To the reader: each result here is what a machine-learned model estimates the named functional would give, not a calculation or measurement. Some random noise has been added.

Using ML-HSE06, we find that the association energy (energy released on pairing, with all species neutral) for germanium with the Li interstitial sitting right next to B on the Ge sublattice is 1.2 eV.
The entry for the Ga(010)/MgF2(110) (rutile structure) interface after the addition of Al at a dose of 9.3e14 cm^-2 (remark: this method failed a lab check: a work of adhesion's change between two substrates) records the ML-r2SCAN+rVV10 relaxed film-substrate work of separation as about 0.8 J/m².
The ML-HSE06 result for the pairwise binding energy of the Pt_Ge substitutional defect and interstitial Cr on neighbouring sites in SiGe (remark: all defects neutral) is 1.6 eV.
ML-HSE06 puts the pairwise binding energy for the product of the Ti_i defect falling into the Sr monovacancy in SrTiO3 (remark: all defects neutral) at about 7.1 eV.
As for the Au interstitial at the interface of amorphous ScTaO4 on Si(001) (remark: an idealized interface; a learned potential made the glass), the segregation energy per atom (most stable interface position minus a position inside the semiconductor) with ML-r2SCAN comes out at about -0.7 eV.
Note that the ML-r2SCAN segregation energy per atom (most stable interface position minus a position inside the semiconductor) for the Se-on-Si substitution at the Si(001) face beneath a layer of HfH2 (remark: an idealized interface) is -2.4 eV.
